Machine-learning estimates for real and hypothetical materials:

[ML-r2SCAN] hafnium germanate in #2: static εr = 14.5
[ML-r2SCAN] Ba3Sr11La3Nb3Ni6O38 in #2: static εr = 34.3
[ML-r2SCAN] BiZn2O2(PaO4) in #62: static εr = 26.6
[ML-r²SCAN+U+rVV10 and HSE06] TlCoBr3 in #194: static εr = 13.1
[ML-r²SCAN+U and HSE06] CoSnNbO6 in #163: static εr = 23.2
[ML-r²SCAN+U and HSE06] CrCdO4 in C2/m: static εr = 8.1
[ML-r2SCAN] Ba3SrMg2Ge4O14 in #8: static εr = 9.8
[ML-HSE06] SrAl2Ge2O6 in #162: static εr = 7.3
[ML-r2SCAN] Ca3PbH2 in #63: static εr = 22.5
[ML-r2SCAN] Li2GaAlS4 in #82: static εr = 7.0
[ML-r²SCAN+U and HSE06] CoW3(PO4)6 in P1: static εr = 10.0
[ML-r2SCAN] Bi14S5O36 in #5: static εr = 39.8
[ML-HSE06] Cu2Ti3Nb2O12 in C2: static εr = 20.3
[ML-r²SCAN and r²SCAN+rVV10] SrNiPtS4 in #82: static εr = 15.0
[ML-r²SCAN+U and HSE06] Sr5AsN2O4 in P-1: static εr = 14.2
[ML-r2SCAN] Tl3In3Se2S4 in C2/m: static εr = 41.1
[ML-r²SCAN+U, with HSE06's ε∞] K2PuF7 in #15: static εr = 7.9
[ML-r2SCAN] Ca5N3H in P63/mcm: static εr = 34.0
[ML-r²SCAN+U and PBEsol+U] MgInIO6 in #150: static εr = 10.3
[ML-r2SCAN] half-Heusler ZrIrSb: static εr = 20.7
[ML-r2SCAN] GdInTeO6 in P312: static εr = 12.4
[ML-r²SCAN and r²SCAN+rVV10] MgInGaO4 in I-4: static εr = 7.3
[ML-r²SCAN and r²SCAN+rVV10] Sr2Y2Se5 in #12: static εr = 12.4
[ML-r2SCAN] Mg4P2O9 in #2: static εr = 6.9
[ML-r²SCAN+U and HSE06] Lu3O3(OH)Se in C2: static εr = 14.3
[ML-r2SCAN] SrTi2SnO6 in Amm2: static εr = 23.3
[ML-r²SCAN and r²SCAN+rVV10] CsErSe2 in #166: static εr = 11.6
[ML-r2SCAN] HoSm2O4Cl in P4/mmm: static εr = 16.2
[ML-r2SCAN] CsNa3Si4O12·4H2O in #44: static εr = 5.20
[ML-HSEsol] chalcopyrite BeGeP2: static εr = 10.2
[ML-r²SCAN+rVV10, with PBEsol+U's ε∞] Tl2Y2PaS6 in #12: static εr = 16.8
[ML-r²SCAN+U and HSE06] NiGaScO4 in #74: static εr = 11.5